{"formula": "orthorhombic manganese aluminum boride (Mn₂AlB₂)", "sg": "Cmmm, #65", "case": "(010) surface plane", "xc": "ML-RPBE", "H adsorption energy (RPBE) [eV]": -0.28}
{"formula": "Ta3Mn4Al", "sg": "P4/mmm", "case": "(100) surface", "xc": "ML-r2SCAN", "E_ad of F using r²SCAN [eV]": -2.10}
{"formula": "tetragonal AlMo₂Nb", "sg": "P4₁22, #91", "case": "(001) surface plane", "xc": "ML-RPBE", "RPBE adsorption energy of NH₂ [eV]": -0.87}
{"formula": "tetragonal Al₄Ru₃Fe", "sg": "P4/mmm, #123", "case": "(104) surface plane", "xc": "ML-r2SCAN", "E_ads of NH₃ (r2SCAN) [eV]": -1.00}
{"formula": "Ca3Co3Bi18Ir4", "sg": "P-6", "case": "(11-21) surface", "xc": "an ML model of the study of adsorption in HSE06 (starting from r2SCAN's structures)", "ΔE_ads(OH) at the HSE06 level [eV]": -0.46}
{"formula": "tetragonal ZrY₄P₅", "sg": "I4/m, #87", "case": "(001) surface plane", "xc": "ML-RPBE", "RPBE adsorption energy of CO [eV]": -0.51}
{"formula": "Ac4Sc6As5S5", "sg": "P-31m", "case": "(10-12) surface", "xc": "ML-RPBE", "RPBE adsorption energy of OH [eV]": -1.52}
{"formula": "tetragonal Zn₂CuRu", "sg": "P4/mmm, #123", "case": "(102) surface plane", "xc": "an ML model of the study of adsorption in HSE06 (starting from r2SCAN+rVV10's structures)", "ΔE_ads(CO) at the HSE06 level [eV]": -2.33}
{"formula": "cubic Zr₂Sc₂O₇", "sg": "Fd-3m, #227", "case": "(210) surface plane", "xc": "ML-BEEF-vdW, on RPBE's structures", "O adsorption energy (BEEF-vdW) [eV]": 0.67}
{"formula": "GaBiP", "sg": "P213", "case": "(100) surface", "xc": "an ML model of the study of adsorption in HSE06+D4 (starting from r2SCAN's structures)", "adsorption energy E_ads of OH calculated using HSE06 with the D4 dispersion correction [eV]": -0.18}
{"formula": "tetragonal Zn₆C₂O", "sg": "P4₂/mnm, #136", "case": "(110) surface plane", "xc": "ML-r2SCAN", "E_ad of H using r²SCAN [eV]": -0.58}
{"formula": "rhombohedral lanthanum chromium borate (LaCr₃(BO₃)₄)", "sg": "R32, #155", "case": "(10-11) surface plane", "xc": "an ML model of the study of adsorption in HSE06 (starting from r2SCAN's structures)", "ΔE_ads(OH) at the HSE06 level [eV]": 0.58}